Surrogate-model predictions

Q: What does ML-r2SCAN give for the +1 state of W_int in CdTe (zinc-blende)?
A: The activation energy for migration is 0.87 eV.

Task: estimate the surrogate HSE06 result for a complex of an As atom occupying a Si site and a Pd_Si substitution in silicon.
Answer: binding energy at E_F = mid-gap 0.49 eV

Task: estimate the ML-predicted HSE06 result for a fluorine atom at an interstitial site paired with a Ni_i interstitial in 4H-SiC in P63mc.
Answer: binding energy of the 0 complex 1.03 eV

Q: What does ML-predicted HSE06 give for the Be_Zr substitutional defect next to Li substituting for Hf in Hf0.5Zr0.5O2 in hafnia's polar orthorhombic form, with Hf and Zr in alternate (001) planes (remark: shallow levels aren't counted)?
A: The E(+1/0) − E_VBM is 0.85 eV.

Task: estimate the ML-HSE06 result for the 1NN complex of a single O interstitial with an interstitial Be atom in polar orthorhombic HfO2 (remark: shallow levels aren't counted).
Answer: thermodynamic charge transition level (+2/0) from the valence band 1.8 eV

Q: What does estimated HSE06 give for the +1 state of the interstitial As atom in ZnTe in F-43m (zinc-blende)?
A: The migration barrier is 0.43 eV.

Q: What does estimated HSE06 give for the 1NN complex of the Ge monovacancy with Bi substituting for Ge in zinc-blende SiGe (an ordered alloy)?
A: The pair binding energy (Bi_Ge(+1) + v_Ge(0) → Bi_Ge–v_Ge(+1)) is 0.5 eV.

Task: estimate the surrogate HSE06 result for Sn on Si's site next to interstitial K in α-quartz SiO2.
Answer: binding energy (positive if they attract) (Sn_Si(0) + K_i(+1) → Sn_Si–K_i(+1)) 0.22 eV

Q: What does ML-estimated HSE06 give for Hf on Ga's site next to a vacancy of Ga in wurtzite GaN (remark: shallow levels aren't counted)?
A: The charge transition level (-1/-2) below the conduction band minimum is 1.37 eV.

Q: What does ML-r2SCAN give for interstitial Be diffusion in InGaAs2 in P-4m2 (ordered zinc-blende, charge 0)?
A: The migration barrier is 0.85 eV.

Q: What does ML-estimated HSE06 give for As substituting for Ga and Cu substituting for Ga side by side in zinc-blende GaP in F-43m?
A: The binding energy with pair and constituents neutral is 2.51 eV.

Task: estimate the estimated HSE06 result for Mo in place of one Zr atom beside C substituting for O in monoclinic ZrO2 in P21/c (remark: shallow levels aren't counted).
Answer: ε(+8/+6) referenced to the valence band edge 1.68 eV

Q: What does ML-HSE06 give for the V_Ce-Na_i pair in ceria (CeO2)?
A: The binding energy (positive if they attract) (v_Ce(0) + Na_i(+1) → v_Ce–Na_i(+1)) is 1.36 eV.

Task: estimate the estimated r2SCAN result for W_Ni with a neighbouring V_Ni in NiSi2 in Fm-3m (fluorite-type).
Answer: long-range migration barrier 3.21 eV

Task: estimate the surrogate HSE06 result for Ru migration by the interstitial mechanism in WSe2 in P63/mmc (bulk 2H, charge +1).
Answer: diffusion barrier 1.36 eV

Task: estimate the ML-predicted HSE06 result for C substituting for O beside a C atom occupying an O site in hexagonal La2O3.
Answer: fixed-charge binding energy (q = 0) 3.75 eV

Q: What does ML-HSE06 give for Br on N's site next to C on Si's site in β-Si3N4?
A: The binding energy of the pair in charge state +2 is 1.81 eV.

Q: What does ML-HSE06 give for a K_i interstitial beside the O vacancy in alpha-Al2O3 (remark: shallow levels aren't counted)?
A: The ε(-1/-3) above the valence band maximum is 8.07 eV.

Task: estimate the estimated HSE06 result for interstitial Co immediately neighbouring Ag occupying one Zn site in wurtzite ZnO.
Answer: binding energy of the +1 complex 1.53 eV

Q: What does ML-predicted HSE06 give for the 0 state of Ar(i) in crystalline InGaZnO4, with Ga and Zn ordered in rows?
A: The migration barrier is 1.02 eV.

Task: estimate the surrogate HSE06 result for a nearest-neighbor pair of a hydrogen interstitial and tin replacing a titanium atom in rutile TiO2 in P42/mnm.
Answer: binding energy (positive if they attract) (Sn_Ti(0) + H_i(+1) → Sn_Ti–H_i(+1)) -0.05 eV

Task: estimate the estimated r2SCAN result for interstitially diffusing Cr with charge 0 in BeO in P63mc (wurtzite).
Answer: diffusion barrier 0.94 eV

Q: What does ML-HSE06 give for P on S's site next to interstitial F in tungstenite (WS2) in P63/mmc?
A: The pair binding energy (P_S(-1) + F_i(-1) → P_S–F_i(-2)) is -0.35 eV.

Q: What does estimated HSE06 give for a single Si atom replacing O and N occupying one O site on neighbouring sites in bixbyite Y2O3?
A: The binding energy (positive if they attract) (N_O(-1) + Si_O(+4) → N_O–Si_O(+3)) is 3.29 eV.

Task: estimate the ML-HSE06 result for the As_B-Ga_B pair in cubic BAs.
Answer: binding energy (positive if they attract) (As_B(+2) + Ga_B(0) → As_B–Ga_B(+2)) 0 eV

Q: What does ML-HSE06 give for a single W atom replacing Ca and a vacant Ca site on neighbouring sites in fluorite CaF2?
A: The Fermi-level-dependent binding energy at mid-gap is 1.7 eV.

Task: estimate the surrogate HSE06 result for Te in place of one C atom beside Mg substituting for C in diamond.
Answer: complex binding energy, Mg_C(0) + Te_C(+2) → Mg_C–Te_C(+2) 4.25 eV

Task: estimate the ML-predicted HSE06 result for the first-neighbour pair formed by Li substituting for Ga and the Y-on-Ga substitution in monoclinic Ga2O3 (remark: shallow levels aren't counted).
Answer: ε(-1/-2) above the valence band maximum 1.74 eV

Task: estimate the estimated HSE06 result for the 0 state of the interstitial Mg atom in AlN in P63mc (wurtzite).
Answer: long-range migration barrier 1.22 eV

Task: estimate the surrogate HSE06 result for a complex of substitutional Zr on the Zn site and a single Cu interstitial at nearest-neighbour separation in zinc-blende ZnS (remark: shallow levels aren't counted).
Answer: ε(+3/+1) above the valence band maximum 1.64 eV

Task: estimate the ML-predicted HSE06 result for an extra, interstitial K atom beside a Cu atom at an interstitial site in cubic BN.
Answer: complex binding energy with E_F at the conduction band's bottom 1.64 eV

Task: estimate the ML-estimated HSE06 result for Pt_int carrying total charge +1 in GeO2 (α-quartz).
Answer: kinetic barrier to long-range diffusion 0.67 eV